Learned estimates of DFT results for known or invented materials.

ML-DFT (r2SCAN) run on FeRhSe3 in Fm-3m finished: volume per atom = 19.7 A^3/atom
ML-DFT (r2SCAN) run on Ca3HfSc2Zn12 in C2/m finished: longitudinal speed of sound = 4.48 km s⁻¹